Predictions of a model fitted to DFT

Crystal  Symmetry  Case  Theory  Remark  Result
Pt3Sn(111) on B-ended MoB2(0001) (rhombohedral MoB2 structure)  -  -  ML-r2SCAN+rVV10  this method failed a lab check  work of adhesion (capped at twice the metal surface energy) 2.97 J m⁻²
tetragonal BiZnO2F  No. 99  at 300 K  ML-r2SCAN+rVV10  -  Cv-weighted anharmonic phonon linewidth as % of frequency 4.65